# Estimates from a network trained on simulations

bilayer PdBr2 by ML-r2SCAN+rVV10 (remark: this method failed a lab check) → work of separation 0.262 J/m²
SnO(001) (litharge type)/Li(110) interface by ML-r2SCAN+rVV10 with HSE06 band edges → electron barrier -0.49 eV
(310) cubic BeCl3HK2 surface [Fd-3m] by ML-r2SCAN+rVV10 → surface energy 0.29 J/m2
amorphous SiO2/HfO2 with an oxide layer of 75% Ta and 25% Be by ML-r2SCAN (remark: a learned potential made the glass; this method failed a lab check; the HfO2 is largely crystalline) → threshold shift -0.067 V